Estimates, from a fitted model

For each compound: ML-estimated thermal conductivity [W/(m K)]; ML-estimated incompressibility [GPa]
Sr3Zr6SO18: 2.25 140
LiBiSeO: 1.07 61
MnISe3: 1.21 22
Li9TlTe5: 1.55 26
Al0.9In0.1P: 18.3 90
TlNdS2: 1.23 44
Ba2MgNdO6: 2.28 110
Cu3NbS3.95Se0.05: 3.86 43
MgCl: 28.3 34
LiZrCu: 21.2 71
OsBr3 (osmium(III) bromide): 2.71 19
Sr2HfAgSbO6: 1.06 90
Ba4GdB3O10: 1.52 80
RbAgSe: 0.88 28
Ge3As2: 6.7 50
ZnHfO3: 4.88 180
ZnSnP1.2As0.8: 3.29 68
RbK2I3: 1.46 12
Tl1.92Li0.08Cr3O12: 1.85 37
KVH3O4F: 1.43 27
YTlF4: 1.46 57
Zn2Ge: 21.4 71
CaEu2Si2: 2.15 45
Ca4Bi4Cl6O7: 1.55 47